| formula | space group | case | functional | remark | result |
|---|---|---|---|---|---|
| BaCr₂SnHgF₁₄ | P1̄ | - | ML-r2SCAN+U and HSE06 | - | εs 7.5 |
| KTaCl6 | C2/c | - | ML-r2SCAN+rVV10 | - | predicted electronic band gap 3.17 eV |
| PdCrSe₃ | P1̄ | - | ML-r2SCAN+rVV10 | - | shear modulus 20.8 GPa |
| CrSnPO₆ | P4₂nm | - | ML-HSE06 hybrid DFT | - | high-frequency relative permittivity 4.06 |
| amorphous Be0.9Ti0.1O1.1 on GaN | - | - | ML-r2SCAN with hybrid band edges | a learned potential made the glass; this method failed a lab check | conduction-edge offset (Be₀.₉Ti₀.₁O₁.₁ relative to GaN) 2.03 eV |
| Cd4HgSe5 | R3m | (11-20) surface, from the bulk band edges | ML-r2SCAN+rVV10 | - | ionization energy 5.76 eV |
| bismuth chromite | Ima2 | - | ML-r2SCAN+U | - | shear modulus 72 GPa |
| LaSc₂Sb₃ | P3̄m1 | - | ML-r2SCAN+rVV10 | - | Drude plasma frequency 2.21 eV |